Estimates from a network trained on simulations for real and hypothetical materials.

ML-r²SCAN gives Hf3ZnC2 [P63/mmc] a heat of formation of -0.8 eV/atom. ML-r²SCAN+rVV10 predicts that monolayer WS2 on Ni(100) has an unrelaxed separation energy per unit area of 1.5 J/m2. ML-r²SCAN+rVV10 predicts that Cmcm Zr₃AlN(001)/Fm3̄m Pb(111) (remark: this method failed a lab check) has a work per unit area to separate the interface into two free surfaces of 2.0 J/m2. ML-r²SCAN gives Pt6ZnGa [P4/mmm] a heat of formation of -0.4 eV/atom.